# ML estimates (not calculations)

When Pm-3m LaCd(110) on P42/m La2Pd2O5(100), fit 2 is calculated with ML-r²SCAN+rVV10 (remark: this method failed a lab check), the work of separation is 2.73 J/m².
We ran ML-r²SCAN+rVV10 on Na3LaSc2Te6 [C2/m] (T/K = 300) and found that its isotopically pure lattice thermal conductivity is 1.70 W/(m K).
When the point defect Se_{Cl} in ScOCl [Pmmn] is calculated with ML-HSE06 (remark: further charges may be stable), the transition level above valence band (+1/0) is 2.05 eV.
We ran ML-PBEsol+SOC on AlAu2 [I4/mmm] and found that its resistivity at 300 K is 7.7 μΩ cm.
We ran ML-r²SCAN on LaRh3 on CdSe(000-1) and found that its interface energy is -0.67 J/m².
We ran ML-r²SCAN+rVV10 on rhombohedral LaAlO3(01-12) with an orthorhombic ZrSi(010) overlayer (remark: this method failed a lab check) and found that its work of separation is 1.43 J/m².
We ran ML-r²SCAN+rVV10 on ZnTiO3(10−14) covered by Rh(111) (remark: this method failed a lab check) and found that its work of separation is 1.50 J/m².
When SrF2(110) covered by Pt(111) is calculated with ML-r²SCAN+rVV10 with HSE06 band edges, the electron barrier is 5.29 eV.